Predictions of a model fitted to DFT.

Fe3Pd (Cmmm), (112) surface
functional: ML-DFT (PBEsol)
work function φ: 4.72 eV

MoInAl2 (P4/nmm)
functional: ML-DFT (r2SCAN)
formation energy from the elements: -0.11 eV atom⁻¹